Estimates, from a fitted model

# ML-estimated formation enthalpy [eV atom⁻¹]; ML-estimated shear modulus μ [GPa]; ML-estimated Debye temperature [K]; ML-estimated Young modulus [GPa]
Fe2F, -0.99, 37.2, 343, 100
V1.7La0.3H0.94, -0.23, 61, 414, 158
KBi, -0.44, 8.0, 127, 20.7
Na2H2SeO5, -1.38, 14.7, 336, 37.3
Y4N23Ni6, -0.10, 51, 434, 130
FeP3MoO11, -2.22, 38.2, 457, 93
LaIS, -2.22, 18.2, 189, 46.6
Fe16.42Si3.3Sn0.7, -0.15, 74, 429, 196
Al21Te8, -0.24, 23.1, 278, 58
FeTi2, -0.16, 46.6, 432, 123
Li6Fe5Bi3S14, -0.82, 19.8, 250, 51
Sc4AsSe4, -1.81, 43.3, 320, 106
CdH2, 0.17, 14.5, 243, 37.7
Tm3Pt4, -1.22, 51, 227, 139
La4C5, -0.37, 37.7, 306, 97
Hf3Sb4, -0.65, 51, 247, 128